Surrogate-model predictions

Q: What does surrogate HSE06 give for silver at a beryllium site next to substitutional silver on the beryllium sublattice in wurtzite BeO?
A: The pair binding energy at total charge -1 is 0.51 eV.

Q: What does ML-estimated HSE06 give for Be migration by the interstitial mechanism in CaF2 (space group Fm-3m) (fluorite-type, charge 0)?
A: The diffusion barrier is 0.84 eV.